Surrogate-model predictions

compound & theory & remark & work of separation [J/m²] \\
\hline
interface between Zr(0001) and CrB-type TaB(101) & estimated r²SCAN+rVV10 & this method has passed no lab check, and failed one on pairs that react & 4.3 \\
hexagonal ThNi₂(0001) deposited on tetragonal ZrO₂(100) & estimated r²SCAN+rVV10 & this method failed a lab check: work of separation & 1.7 \\
cubic SrHg(111) deposited on hexagonal Pd₂Si(112̄1) & estimated r²SCAN+rVV10 & - & 1.9 \\
cubic TiIr₃(110) deposited on cubic NbO(100) & estimated r²SCAN+rVV10 & - & 4.9 \\